formula	symmetry	functional	result
Fe3YZn2O8	#8	ML-r2SCAN shifted to the HSE06 gap	direct optical absorption onset E_onset at 1 μm⁻¹ 3.38 eV
Hf2Se3S	Pmn21	ML-r2SCAN+rVV10	hole density-of-states effective mass 0.99 mₑ